Estimates, from a fitted model

At room temperature, K10In3F19 has an ML-estimated thermal conductivity k of 2.59 W/(m K).

Right, the ML-estimated room-temperature thermal conductivity of Ba5 Ga2 Te6 is 0.93 W/m·K.

Among its properties, Be1 Ge1 P2 has an ML-estimated thermal conductivity of 30 W/(m K).

Sample: Cu1.6Zn0.25CaSn0.98Se4. Known ML-estimated thermal conductivity: 0.80 W/(m K).